Estimates from a network trained on simulations (not calculations).

1. glassy Si0.94Mg0.06O1.48N0.3: ML-r2SCAN+rVV10 (remark: a learned potential made the glass) Young's modulus 95 GPa
2. glassy La2O3–Al2O3–ZrO2 (54.5 mol% La2O3, 24.1 mol% Al2O3, 21.4 mol% ZrO2): ML-r2SCAN+rVV10 (remark: a learned potential made the glass) Young's modulus 92 GPa
3. glassy SnO2–ZnO–SiO2–Ga2O3 (41.5 mol% SnO2, 34 mol% ZnO, 18.1 mol% SiO2, 6.4 mol% Ga2O3): ML-r2SCAN+rVV10 (remark: a learned potential made the glass) Young's modulus 105 GPa
4. glassy In2O3-Ga2O3-Al2O3 (molar ratio 78:13:9): ML-r2SCAN+rVV10 (remark: a learned potential made the glass) Young's modulus 111 GPa
5. glassy As30Te16S54 (at.%): ML-r2SCAN+rVV10 (remark: a learned potential made the glass) Young's modulus 15.3 GPa
6. amorphous Si71Mg29 oxynitride with 17% N: ML-r2SCAN+rVV10 (remark: a learned potential made the glass) Young's modulus 104 GPa
7. glassy W0.85B0.15O1.48N0.87: ML-r2SCAN+rVV10 (remark: a learned potential made the glass) Young's modulus 86 GPa
8. glassy HfO2–SiO2–Ta2O5–TiO2 (58.7 mol% HfO2, 19.6 mol% SiO2, 8.7 mol% Ta2O5, 13 mol% TiO2): ML-r2SCAN+rVV10 (remark: a learned potential made the glass) Young's modulus 116 GPa
9. glassy TiO2–HfO2–La2O3 (58.8 mol% TiO2, 28.2 mol% HfO2, 13 mol% La2O3): ML-r2SCAN+rVV10 (remark: a learned potential made the glass) Young's modulus 114 GPa
10. glassy Ag34Si19Te47 (at.%): ML-r2SCAN+rVV10 (remark: a learned potential made the glass) Young's modulus 34.1 GPa
11. glassy C55H39N6 (2.025 g/cc): ML-r2SCAN+rVV10 (remark: a learned potential made the glass) Young's modulus 163 GPa
12. amorphous Ge16Se48Te36: ML-r2SCAN+rVV10 (remark: a learned potential made the glass) Young's modulus 16.0 GPa